Surrogate-model predictions

Within ML-r2SCAN+rVV10, F-43m LiAlSi(100) on Fm-3m SrS(100) is found to have an interfacial work of separation of 1.3 J/m2.
MgB2(10-10) [P6/mmm] on BaZrO3(110) [Pm-3m] was studied in ML-r2SCAN+rVV10 (remark: this method failed a lab check: work of separation), where its interfacial work of separation equals 1.8 J/m2.
Within ML-r2SCAN+rVV10, Pbcn W2C(010) on Pnnm PtGe2(110) is found to have an interfacial work of separation of 3 J/m2.
the ZnO(10−10)/AgMg(110) interface was studied in ML-r2SCAN+rVV10 (remark: this method failed a lab check: a work of adhesion's change between two substrates), where its interfacial work of separation equals 1.4 J/m2.
CsHgF3(110) [Pm-3m] on CuGaS2(110) [I-42d] was studied in ML-r2SCAN+rVV10, where its interfacial work of separation equals 0.9 J/m2.
Within ML-r2SCAN+rVV10, W2B(001) [I4/mcm] on CaSnO3(010) [Pnma] (remark: this method failed a lab check: work of separation) is found to have an interfacial work of separation of 3.9 J/m2.
Ti2AlN(0001) [P6_3/mmc] on LaRh2(111) [Fd-3m] was studied in ML-r2SCAN+rVV10, where its interfacial work of separation equals 3.2 J/m2.
VB(010) [Cmcm] on CdSe(10-10) [P6_3mc] was studied in ML-r2SCAN+rVV10 (remark: this method failed a lab check: work of separation), where its interfacial work of separation equals 1.7 J/m2.
La(001) on V2C(111) (ζ-Fe2N structure) was studied in ML-r2SCAN+rVV10 (remark: this method has passed no lab check, and failed one on pairs that react), where its interfacial work of separation equals 2.9 J/m2.
Within ML-r2SCAN+rVV10, I-4 Ti3Ge(101) on P6/mmm SrAg5(0001) is found to have an interfacial work of separation of 2.3 J/m2.
the V-ended VB2(0001)/Pb(111) interface was studied in ML-r2SCAN+rVV10 (remark: this method has passed no lab check, and failed one on pairs that react), where its interfacial work of separation equals 2.8 J/m2.
VIr3(111) [Pm-3m] on ScCl3(0001) [R-3] was studied in ML-r2SCAN+rVV10 (remark: this method failed a lab check: work of separation), where its interfacial work of separation equals 0.3 J/m2.
Within ML-r2SCAN+rVV10, NiAl(110) on Sr-ended SrHfO3(101) (orthorhombic perovskite structure) (remark: this method failed a lab check: a work of adhesion's change between two substrates) is found to have an interfacial work of separation of 1.3 J/m2.
Within ML-r2SCAN+rVV10, the Na2O(111)/Al(111) interface (remark: this method failed a lab check: a work of adhesion's change between two substrates) is found to have an interfacial work of separation of 0.4 J/m2.
Ni3P(110) [I-4] on NbRu(101) [P4/mmm] was studied in ML-r2SCAN+rVV10, where its interfacial work of separation equals 3.9 J/m2.
Within ML-r2SCAN+rVV10, Mg(0001) on InTaO4(010) (wolframite structure) (remark: this method failed a lab check: a work of adhesion's change between two substrates) is found to have an interfacial work of separation of 1.8 J/m2.